Estimated by a model fitted to DFT

{"formula": "β-Si3N4", "case": "complex formed by an interstitial Cr atom and an interstitial O atom", "xc": "ML-DFT-HSE06", "remark": "shallow levels aren't counted", "(−1/0) defect level below the bottom of the conduction band [eV]": 2.87}
{"formula": "bixbyite In2O3", "sg": "Ia-3, cubic", "case": "complex formed by substitutional Se on the O site and substitutional Ti on the In site", "xc": "ML-DFT-HSE06", "remark": "shallow levels aren't counted", "(+5/+7) defect level below the bottom of the conduction band [eV]": 2.24}
{"formula": "ceria (CeO2)", "sg": "Fm-3m, cubic", "case": "complex formed by a Ce-on-O antisite and an interstitial Cu atom", "xc": "ML-estimated DFT-HSE06", "remark": "shallow levels aren't counted", "(+2/+4) defect level below the bottom of the conduction band [eV]": 0.91}
{"formula": "ZnSe", "case": "complex formed by substitutional Y on the Zn site and an interstitial K atom", "xc": "estimated DFT-HSE06", "remark": "shallow levels aren't counted", "(0/+2) defect level below the bottom of the conduction band [eV]": 0.07}
{"formula": "baddeleyite-type HfO2", "case": "complex formed by substitutional Lu on the Hf site and a Hf monovacancy", "xc": "estimated DFT-HSE06", "remark": "shallow levels aren't counted", "(−1/0) defect level below the bottom of the conduction band [eV]": 4.59}
{"formula": "GaN", "case": "complex formed by substitutional F on the N site and substitutional Y on the Ga site", "xc": "ML-predicted DFT-HSE06", "remark": "shallow levels aren't counted", "(0/+2) defect level below the bottom of the conduction band [eV]": 0.66}
{"formula": "sapphire (Al2O3)", "case": "complex formed by substitutional Se on the O site and an interstitial H atom", "xc": "ML-predicted DFT-HSE06", "remark": "shallow levels aren't counted", "(−1/+1) defect level below the bottom of the conduction band [eV]": 2.46}
{"formula": "hexagonal La2O3", "case": "complex formed by substitutional Br on the O site and substitutional C on the La site", "xc": "estimated DFT-HSE06", "remark": "shallow levels aren't counted", "(+3/+4) defect level below the bottom of the conduction band [eV]": 4.81}